Rough figures, taken from calculations and perturbed at random

crystal; symmetry; case; theory; position of the +2/+1 level above the VBM [eV]
wurtzite GaN; P63mc; F-on-N substitution in the first coordination shell of Mn occupying one Ga site; approximate HSE06; -0.04